Machine-learned estimates follow: all values approximate what the named method would give, and none is a calculation or measurement. Some random noise has been added.

The table lists the surrogate HSE06 pair binding energy (energy of the isolated neutral defects minus that of the neutral pair) for SiGe containing S at an interstitial site and the Al interstitial as nearest neighbours as about 1.2 eV.
Modelling Zn on the Si sublattice directly beside Cr at a site normally held by Si in SiGe, ordered as zinc blende (the real alloy is random) with surrogate HSE06, one finds that the binding energy (energy released when two neutral defects form a neutral pair) is about 0.5 eV.
Q: What is the surrogate HSE06 trap binding energy (last interstitial only, all species neutral, positive if trapped) for one Fe atom in an interstitial position added to a monovacancy with three In substituted in its first shell in Si (Fd-3m)? A: 2.18 eV.
The surrogate HSE06 value of the stepwise interstitial binding energy for a complex of one vacancy and two S on adjoining lattice sites in silicon after capturing one Nb atom in an interstitial position (remark: all defects neutral) is 2.3 eV.
Modelling the complex formed when an interstitial S atom joins a vacancy with one N on neighbouring lattice sites in Ge with surrogate HSE06, one finds that the capture energy (drop in energy on adding one neutral interstitial to the neutral cluster) is about 3.40 eV.
Surrogate HSE06 predicts the binding energy (energy released when two neutral defects form a neutral pair) for Ru on the Ge sublattice in the first coordination shell of H occupying one Si site in SiGe, ordered as zinc blende (the real alloy is random) to be 1.32 eV.
As for substitutional S on the Ge site directly beside a single Mn atom replacing Ge in SiGe (F-43m), the neutral-state binding energy with surrogate HSE06 comes out at about 2.08 eV.
For a system consisting of C at a site normally held by Si as a nearest neighbour of Sb at a site normally held by Si in SiGe (F-43m), the surrogate HSE06 binding energy (cost of moving the two defects far apart, all species neutral) is about 0.5 eV.
Surrogate HSE06 predicts the complex binding energy (sum of the two neutral formation energies minus that of the neutral pair) for a defect pair in SiGe with an extra Cu atom between lattice sites next to one Sn atom in place of a host Si atom to be 0.2 eV.
According to surrogate HSE06, the overall binding energy for a vacant site bordered by two Sb and one B in substitutional positions in germanium (remark: all defects neutral) equals 3.1 eV.
For Ca occupying one Ge site adjacent to a single Ta interstitial in Ge (Fd-3m), the surrogate HSE06 neutral-pair binding energy is about 2.13 eV.
Modelling a single Sc atom replacing Si and B at an interstitial site on neighbouring sites in Si with surrogate HSE06, one finds that the neutral complex binding energy is about 4.00 eV.
For the nearest-neighbour pair of the Cu_i defect and Fe at a site normally held by Ge in Ge (Fd-3m) (remark: all defects neutral), surrogate HSE06 gives the binding energy as 1.20 eV.
The predicted incremental interstitial binding energy for the complex formed when an extra Cl atom between lattice sites joins a vacancy decorated with one Mg on adjacent substitutional sites in germanium (remark: all defects neutral), using surrogate HSE06, is 2.85 eV.
The value we adopt for the surrogate HSE06 total complex binding energy (summed formation energies of the neutral constituents minus that of the neutral cluster) of the vacancy-centred Se2SV cluster in Si (Fd-3m) is 8.43 eV.
Evaluating the sequential binding energy (energy with which the preformed neutral cluster holds one further neutral interstitial) for the defect in silicon made by adding the Hf_i defect to a vacancy decorated with one C on adjacent substitutional sites with surrogate HSE06 gives about 5.0 eV.
For a system consisting of Fe on the Ge sublattice with Mg occupying one Ge site as its nearest neighbour in Ge (Fd-3m) (remark: all defects neutral), the surrogate HSE06 pair binding energy is about 1.2 eV.
Next is Sb at a site normally held by Ge and the Si vacancy on neighbouring sites in SiGe (F-43m) (remark: all defects neutral), where surrogate HSE06 puts the defect-pair binding energy at about 1.7 eV.
